Machine-learning estimates, not calculations

We ran ML-estimated r2SCAN on F_O bound to a nearest-neighbour O vacancy in the +1 charge state in bixbyite Sc2O3 and found that its energy barrier for diffusion (excluding formation) is 2.16 eV.
When the W interstitial in charge state +1 in SiC [P63mc] (4H) is calculated with surrogate r2SCAN, the energy barrier for diffusion (excluding formation) is 2.3 eV.
We ran estimated r2SCAN on Br_i carrying total charge -1 in AlAs (zinc-blende) and found that its kinetic barrier to long-range diffusion is 1.08 eV.
We ran ML-HSE06 on interstitially diffusing C carrying total charge +4 in Al2O3 [C2/m] (θ-phase) and found that its long-range migration barrier is 1.6 eV.
We ran ML-HSE06 on Be in interstitial configuration, q = +2 in BAs [F-43m] (zinc-blende) and found that its activation energy for migration is 1.07 eV.
We ran ML-r2SCAN on mobile interstitial Ni with charge +1 in zinc-blende InP and found that its migration enthalpy is 0.46 eV.
When Zr(i) in the +2 charge state in GaSb [F-43m] (zinc-blende) is calculated with estimated HSE06, the migration barrier is 1.62 eV.
We ran estimated r2SCAN on I on Ti moving with a neighbouring V_Ti in hcp Ti and found that its hopping barrier for long-range diffusion is 0.86 eV.
When P migration by the interstitial mechanism in SiO2 [P3221] (α-quartz, charge +5) is calculated with ML-predicted r2SCAN, the rate-limiting migration barrier is 1.93 eV.
We ran ML-r2SCAN on interstitial Pt with charge +1 in YF3 (orthorhombic) and found that its migration energy is 1.44 eV.
We ran estimated HSE06 on mobile interstitial Lu with charge +3 in Si3N4 (β-phase) and found that its migration enthalpy is 0.43 eV.
When Nb on the Zn site paired with a Zn vacancy [0] in ZnSe (zinc-blende) is calculated with estimated r2SCAN, the rate-limiting migration barrier is 1.67 eV.
When F hopping via vacancies in BeO [P63mc] (wurtzite, on O's site, paired with a vacancy of O, charge +1) is calculated with surrogate HSE06, the rate-limiting migration barrier is 4.83 eV.
We ran ML-predicted r2SCAN on interstitially diffusing Ni in the +1 charge state in SiGe (ordered zinc-blende) and found that its activation energy for migration is 0.31 eV.
When Sb migration by the interstitial mechanism in GeO2 [P3121] (α-quartz, charge +1) is calculated with surrogate HSE06, the migration barrier is 0.78 eV.
When vacancy-mediated arsenic diffusion in TiN [Fm-3m] (rock-salt, on Ti's site, paired with a vacancy of Ti) is calculated with surrogate r2SCAN, the rate-limiting migration barrier is 3.37 eV.
When interstitially diffusing Fe carrying total charge +1 in HfO2 [P21/c] (monoclinic) is calculated with ML-estimated r2SCAN, the long-range migration barrier is 2.88 eV.
We ran ML-predicted r2SCAN on diffusing N interstitials [0] in fluorite CaF2 and found that its diffusion barrier is 0.59 eV.
When substitutional P on the O sublattice diffusing with a O vacancy, q = +1 in MgO [Fm-3m] (rock-salt) is calculated with estimated HSE06, the migration energy is 2.98 eV.
When the interstitial F atom in charge state +1 in zinc-blende GaAs is calculated with ML-estimated HSE06, the migration barrier is 1.75 eV.
We ran surrogate r2SCAN on Zr migration by the interstitial mechanism in CdTe [F-43m] (zinc-blende, charge +4) and found that its hopping barrier for long-range diffusion is 1.42 eV.
When As_int^-1 in GaP (zinc-blende) is calculated with surrogate r2SCAN, the migration enthalpy is 0.85 eV.
When Sn_int^0 in rhombohedral LiTaO3 is calculated with estimated r2SCAN, the migration enthalpy is 1.06 eV.
We ran ML-r2SCAN on Sb on interstitial sites in the +3 charge state in rhombohedral YOF and found that its activation energy for migration is 2.01 eV.
When diffusing Br interstitials with charge +1 in ZrSiO4 [I41/amd] (zircon-type) is calculated with ML-predicted HSE06, the rate-limiting migration barrier is 0.29 eV.
We ran ML-predicted r2SCAN on Sr_C bound to a nearest-neighbour C vacancy in TiC (rock-salt) and found that its migration barrier is 4.36 eV.
We ran ML-estimated HSE06 on interstitial vanadium diffusion in HfSiO4 [I4_1/amd] (zircon-type, q=+5) and found that its migration barrier is 1.08 eV.
When Re_int(+1) in AlN [P63mc] (wurtzite) is calculated with surrogate r2SCAN, the migration barrier is 2.3 eV.
We ran ML-HSE06 on interstitial Ge diffusion in ZrO2 [P42/nmc] (tetragonal, charge +4) and found that its rate-limiting migration barrier is 2.3 eV.
When Hf_Y + V_Y complex [-2] in bixbyite Y2O3 is calculated with ML-r2SCAN, the migration barrier is 3.19 eV.
When F(As) diffusing via V(As) [+3] in In0.5Ga0.5As, with In and Ga in alternate (001) planes (the real alloy is mostly random) is calculated with ML-r2SCAN, the hopping barrier for long-range diffusion is 2.21 eV.
We ran ML-predicted r2SCAN on the 0 state of Co atom at an interstitial site in Ge (diamond-cubic) and found that its diffusion barrier is 0.18 eV.